Values estimated by a neural network for materials that may not exist (not calculations):

ML-DFT (r2SCAN) run on La3Ru4Zn5Co7 (P63/mmc), (0001) surface finished: specific surface energy = 1.51 J/m^2
ML-DFT (r2SCAN) run on (110) Ti4MnIn2Ga surface (P4/mmm) finished: specific surface energy = 1.41 J/m^2